Surrogate-model predictions (not calculations).

Crystal, Functional, Remark, low-frequency dielectric constant
"non-crystalline Al2O3-ZrO2-SiO2 (29.9 mol% Al2O3 and 29.9 mol% SiO2, balance ZrO2)", ML-r²SCAN, a learned potential made the glass, 10.9
amorphous B88Se12 oxide, ML-r²SCAN, a learned potential made the glass, 4.04
"non-crystalline HfO2-SiO2-Nb2O5 (26.1 mol% SiO2 and 8.7 mol% Nb2O5, balance HfO2)", ML-r²SCAN, a learned potential made the glass, 14.3
amorphous Ni44Ge43P13 oxide, ML-r²SCAN, a learned potential made the glass, 8.2
"non-crystalline In2O3-WO3-ZnO (33.3 mol% In2O3 and 29.3 mol% ZnO, balance WO3)", ML-r²SCAN, a learned potential made the glass, 15.4
amorphous As28Ge21Se44Te7, ML-r²SCAN, a learned potential made the glass, 11.8
non-crystalline H48Si41O11 (mass density 2.113 g cm⁻³), ML-r²SCAN, a learned potential made the glass, 8.0
non-crystalline Se68Ti17P15, ML-r²SCAN, a learned potential made the glass, 13.8